Surrogate-model predictions

formula; symmetry; case; functional; result
WS2; P63/mmc; Ta migration by the interstitial mechanism, bulk 2H, charge +2; ML-estimated r2SCAN meta-GGA; migration barrier 1.53 eV
zircon-type ZrSiO4; I41/amd, tetragonal; diffusion of the S_{O}-Vac_{O} complex, q = -2; ML-predicted r2SCAN meta-GGA; migration barrier 4.21 eV
2H-AlN; -; complex of a tin substitutional on aluminum and vanadium in an interstitial position; ML-predicted HSE06 hybrid DFT; binding energy (positive if bound) for (Sn_{Al}-vanadium_{i})^{3+} from Sn_{Al}^{+} + vanadium_{i}^{2+} -1.07 eV
tetragonal SnO; -; complex of a gallium substitutional on oxygen and iron in an interstitial position; surrogate HSE06 hybrid DFT; binding energy (positive if bound) for EF at the CBM 1.09 eV